These calculated values have been blurred a little, so none is exact

compound, symmetry, case, theory, remark, result
c-Si, -, substitutional Au next to the Na interstitial, approximate HSE06, -, transition level ε(-/2-) measured from the VBM 1 eV
zinc-blende GaAs, F-43m, As vacancy, approximate HSE06, v_As can rearrange into a lower defect, transition level ε(3+/+) measured from the VBM 0.23 eV
wurtzite AlN, P63mc, Hf on Al's site next to Y on Al's site, approximate HSE06, -, transition level ε(+/0) measured from the VBM 4.41 eV
wurtzite GaN, "P6₃mc, No. 186", Be dopant on a Ga site next to a Be dopant on a Ga site, approximate HSE06, the host may rearrange around Be_Ga–Be_Ga(+1), transition level ε(+/-) measured from the VBM 0.52 eV